Learned estimates of DFT results for materials that may not exist (not simulated directly):

When an AlSb/In$_{0.25}$Al$_{0.5}$Ga$_{0.25}$As$_{0.0625}$P$_{0.9375}$ heterostructure on In$_{0.03}$Al$_{0.97}$P(110) is calculated with ML-HSE06+SOC (remark: this method failed a lab check), the valence-band offset (first layer minus the second layer) is 1.49 eV.
We ran ML-HSE06+SOC on a MgS$_{0.875}$Te$_{0.125}$/Al$_{0.1875}$Ga$_{0.8125}$As$_{0.625}$P$_{0.375}$ heterostructure on InP(001) (remark: this method failed a lab check) and found that its valence-band offset (first layer minus the second layer) is -1.52 eV.
When a Ge/Si$_{0.40625}$Ge$_{0.59375}$ heterostructure on GaAs(001) is calculated with ML-HSE06+SOC (remark: this method failed a lab check), the valence-band offset (first layer minus the second layer) is 0.29 eV.
When InP/Al0.5Ga0.5As0.4375Sb0.5625 on InP(001) is calculated with ML-HSE06+SOC (remark: this method failed a lab check), the valence-band offset (first layer minus the second layer) is -0.69 eV.
We ran ML-HSE06+SOC on an Al$_{0.5}$Ga$_{0.5}$Sb/In$_{0.125}$Ga$_{0.875}$Sb heterostructure on InP(001) (remark: this method failed a lab check) and found that its valence-band offset (first layer minus the second layer) is -0.27 eV.
We ran ML-HSE06+SOC on an AlAs$_{0.625}$Sb$_{0.375}$/Zn$_{0.6875}$Cd$_{0.3125}$Se heterostructure on GaP(001) (remark: this method failed a lab check) and found that its valence-band offset (first layer minus the second layer) is 1.12 eV.
We ran ML-HSE06+SOC on an In$_{0.5}$Al$_{0.5}$As$_{0.4375}$Sb$_{0.5625}$/In$_{0.3125}$Al$_{0.6875}$As heterostructure on AlAs$_{0.5}$Sb$_{0.5}$(001) (remark: this method failed a lab check) and found that its valence-band offset (first layer minus the second layer) is 0.67 eV.
When In0.875Ga0.125As0.375P0.625/In0.125Al0.75Ga0.125As0.75Sb0.25 on InP(001) is calculated with ML-HSE06+SOC (remark: this method failed a lab check), the valence-band offset (first layer minus the second layer) is -0.16 eV.
We ran ML-HSE06+SOC on an InAs$_{0.9375}$Sb$_{0.0625}$/InP heterostructure on GaSb(001) (remark: this method failed a lab check) and found that its valence-band offset (first layer minus the second layer) is 0.30 eV.
When a ZnO/Al$_{0.25}$Ga$_{0.75}$N heterostructure on GaN(0001) is calculated with ML-HSE06+SOC (remark: this method failed a lab check), the valence-band offset (first layer minus the second layer) is 0.27 eV.
We ran ML-HSE06+SOC on an Al$_{0.3125}$Ga$_{0.6875}$As/Al$_{0.875}$Ga$_{0.125}$As$_{0.8125}$P$_{0.1875}$ heterostructure on GaAs(001) (remark: this method failed a lab check) and found that its valence-band offset (first layer minus the second layer) is 0.41 eV.
We ran ML-HSE06+SOC on a Si$_{0.5625}$Ge$_{0.40625}$Sn$_{0.03125}$/Si$_{0.59375}$Ge$_{0.40625}$ heterostructure on Si(001) (remark: this method failed a lab check) and found that its valence-band offset (first layer minus the second layer) is 0.11 eV.
When a Zn$_{0.5625}$Cd$_{0.4375}$Se/In$_{0.3125}$Al$_{0.6875}$As$_{0.75}$Sb$_{0.25}$ heterostructure on Zn$_{0.625}$Cd$_{0.375}$Se(001) is calculated with ML-HSE06+SOC (remark: this method failed a lab check), the valence-band offset (first layer minus the second layer) is -0.96 eV.
When an In$_{0.3125}$Ga$_{0.6875}$As/Al$_{0.75}$Ga$_{0.25}$As heterostructure on GaP(001) is calculated with ML-HSE06+SOC (remark: this method failed a lab check), the valence-band offset (first layer minus the second layer) is 0.59 eV.
When InP/Cd0.1875Mg0.8125S0.4375Se0.5625 on InAs0.375P0.625(001) is calculated with ML-HSE06+SOC (remark: this method failed a lab check), the valence-band offset (first layer minus the second layer) is 1.23 eV.
We ran ML-HSE06+SOC on an InAs/In$_{0.3125}$Al$_{0.25}$Ga$_{0.4375}$As$_{0.125}$Sb$_{0.875}$ heterostructure on InAs(001) (remark: this method failed a lab check) and found that its valence-band offset (first layer minus the second layer) is -0.54 eV.
When InAs/In0.625Al0.1875Ga0.1875As0.875Sb0.125 on In0.375Ga0.625Sb(110) is calculated with ML-HSE06+SOC (remark: this method failed a lab check), the valence-band offset (first layer minus the second layer) is -0.11 eV.
When a Hg$_{0.3125}$Cd$_{0.6875}$Se/ZnTe heterostructure on GaSb(001) is calculated with ML-HSE06+SOC (remark: this method failed a lab check), the valence-band offset (first layer minus the second layer) is -0.55 eV.
We ran ML-HSE06+SOC on a GaSb/In$_{0.125}$Al$_{0.875}$Sb heterostructure on InAs(001) (remark: this method failed a lab check) and found that its valence-band offset (first layer minus the second layer) is 0.34 eV.
We ran ML-HSE06+SOC on an In$_{0.3125}$Ga$_{0.6875}$As/In$_{0.1875}$Al$_{0.375}$Ga$_{0.4375}$As heterostructure on GaAs(001) (remark: this method failed a lab check) and found that its valence-band offset (first layer minus the second layer) is 0.26 eV.
When an AlAs$_{0.25}$P$_{0.75}$/In$_{0.4375}$Ga$_{0.5625}$As heterostructure on GaAs(110) is calculated with ML-HSE06+SOC (remark: this method failed a lab check), the valence-band offset (first layer minus the second layer) is -1.02 eV.
When GaAs/InAs0.625P0.375 on AlP(001) is calculated with ML-HSE06+SOC (remark: this method failed a lab check), the valence-band offset (first layer minus the second layer) is -0.15 eV.
We ran ML-HSE06+SOC on Zn0.375Cd0.625Se/Al0.125Ga0.875Sb on GaSb(001) (remark: this method failed a lab check) and found that its valence-band offset (first layer minus the second layer) is -1.32 eV.
When a Zn$_{0.3125}$Cd$_{0.6875}$Te/Hg$_{0.4375}$Cd$_{0.5625}$Te heterostructure on CdTe(001) is calculated with ML-HSE06+SOC (remark: this method failed a lab check), the valence-band offset (first layer minus the second layer) is -0.17 eV.